A fitted model's guesses for possibly hypothetical materials:

a-(BaO)0.718(La2O3)0.186(Al2O3)0.096 | ML-r2SCAN with HSE06's shift (remark: a learned potential made the glass; this method failed a lab check) | predicted Tauc gap 4.27 eV
In3Cu2AgPt3Au3 in No. 165, Au and In on each other's sites, charge: 0 | ML-r2SCAN | energy to exchange two nearby atoms 0.14 eV
SrLa2FeO5(112) surface in No. 140 | ML-r2SCAN | surface energy 0.92 J/m²
arsenic(01-12)/monolayer tin monosulfide contact | ML-r2SCAN+rVV10 with HSE06 band edges (remark: this method failed a lab check) | electron barrier 1.25 eV
Y2Ga3InN6 in No. 1 | ML-GW (G0W0@r2SCAN) | predicted band gap 2.71 eV
Cr72Ti6B22 metallic glass (at.%, mass density 2.551 g cm⁻³) | ML-r2SCAN+rVV10 (remark: a learned potential made the glass) | formation energy 0.32 eV/atom
MnFe(AsO4)2 in No. 82 | ML-HSE06 | predicted band gap 3.22 eV
c-BN(110) contacted by MoNi3 | ML-r2SCAN | interface energy 3.96 J/m²
weberite-type La3NbO7(100) surface in No. 62 | ML-r2SCAN | surface energy 0.94 J/m²
amorphous SiO2/HfO2 with a mixed-oxide dipole layer (75% Lu, 25% Ga) | ML-r2SCAN (remark: a learned potential made the glass; this method failed a lab check; the HfO2 is largely crystalline) | threshold shift -0.171 V
calcium thioaluminate (CaAl2S4) in No. 227, (211) facet | ML-r2SCAN | surface energy 0.46 J/m²
Mo6GaSe(210) surface in No. 200 | ML-r2SCAN | work function 4.27 eV
In0.1875Al0.5625Ga0.25As/Si0.59375Ge0.40625 heterojunction on InAs0.5P0.5(001) | ML-HSE06 + SOC (remark: this method failed a lab check) | electron barrier from the first layer into the second -0.61 eV
MoO2(SeO3) in No. 2 | ML-r2SCAN+rVV10 | energy of formation -1.51 eV per atom
KBiMo2O8 in P-3m1, O vacancy, in the growth that favours it most | ML-r2SCAN with HSE06 band edges (remark: further charges may be stable) | formation energy with Fermi level in mid gap 0.92 eV
Ba2Hf2Si3O12(210) surface in No. 198 | ML-r2SCAN | ionization potential 5.45 eV